In place of calculations or measurements, all entries below give a machine-learned model's estimate of what the named method would yield. Some random noise has been added.

Next is the SnIn2V complex in diamond-cubic Ge (Fd-3m) (remark: all defects neutral), where ML-predicted HSE06 puts the total binding energy at about 2.6 eV.
With ML-predicted r²SCAN, the bulk-to-interface transfer energy (dopant energy at the best interface site minus that in the semiconductor) for an extra Fe atom between lattice sites at the interface of amorphous Zr0.6Tm0.4O1.54N0.17 on Si(100) (remark: an idealized interface; a learned potential made the glass) is about -1.99 eV.
Modelling Ni on Ge's site next to interstitial Ag in diamond-cubic Ge (Fd-3m) with ML-predicted HSE06, one finds that the binding energy of the complex (neutral pair from neutral constituents, > 0 is attractive) is about 1.60 eV.
If ML-predicted HSE06 is used for Ag on Ge's site next to Br on Ge's site in zinc-blende SiGe (F-43m, an ordered alloy), the resulting binding energy of the complex (> 0 is attractive) for neutral defects is about 1.7 eV.
Our ML-predicted HSE06 estimate of the binding energy E$_b$ (neutral defects, positive if bound) for the Nb interstitial neighboring the Ag interstitial in silicon-I is 0.75 eV.
The relaxed work of separation (impurity left on the energetically preferred surface) for W(110)/LaAlO3(10-14) (rhombohedral perovskite structure) with S at 7.4 atoms per nm² between film and substrate (remark: not checked against measurements), according to ML-predicted r²SCAN, is 0.1 J m⁻².
Turning to Cl at an interstitial site adjacent to Cr at an interstitial site in zincblende ZnSe, the ML-predicted HSE06 binding energy Eb for neutral pair from neutral constituents (positive = bound) amounts to about 2.8 eV.
The ML-predicted HSE06 E$_b$ for neutral defects (energy cost of separating the pair) for the Na–O complex (Na$_{\mathrm{Ge}}$–O$_{\mathrm{i}}$) in Ge is 2.0 eV.
If you need the E_bind (neutral defects, energy released on pairing) for a Bi_Si-Y_Ge pair in zincblende Si0.5Ge0.5 (an ordered alloy), ML-predicted HSE06 gives 2.27 eV.
With ML-predicted r²SCAN, the segregation energy (minimum dopant energy over interface sites minus its energy within the semiconductor) for a single H interstitial at the Ge(111) face beneath a layer of Zr2Si (remark: an idealized interface) is -1.73 eV.
Question: For interstitial Fe next to interstitial Nb in β-Ga2O3 (C2/m), what is the binding energy Eb for neutral pair from neutral constituents (positive = bound) in ML-predicted HSE06? Answer: 0.25 eV.
Q: What is the ML-predicted HSE06 binding energy of the complex for neutral pair from neutral constituents (> 0 is attractive) for Fe on Si's site next to interstitial Ag in zinc-blende SiGe (F-43m, an ordered alloy)? A: 2.0 eV.
When B on Zr's site next to Ba on Zr's site in HfZrO4 (Pc, an ordered alloy) is treated with ML-predicted HSE06, the binding energy Eb (isolated defects minus complex) for neutral defects is 0.4 eV.
Estimated binding energy (positive if they attract) (between neutral defects) for interstitial Cl next to interstitial Cu in zinc-blende GaAs (F-43m) (ML-predicted HSE06): 0.67 eV.
Within the ML-predicted r²SCAN approximation, the bulk-to-interface segregation energy for a substitutional P atom placed at the TiIr (relaxed from COD 1523519)-on-Si(110) interface (remark: an idealized interface) takes the value -1.0 eV.
The ML-predicted r²SCAN value of the impurity-modified work of separation for Ni(001) bonded to Pd-terminated PdCoO2(0001) (delafossite structure) with O at a dose of 5.2e14 cm^-2 in between (remark: not checked against measurements) is 2.8 J m⁻².
Modelling a chlorine atom occupying an oxygen lattice site complexed with a chlorine atom occupying an oxygen lattice site in cubic In2O3 with ML-predicted HSE06, one finds that the binding energy (positive if they attract) (between neutral defects) is -0.1 eV.
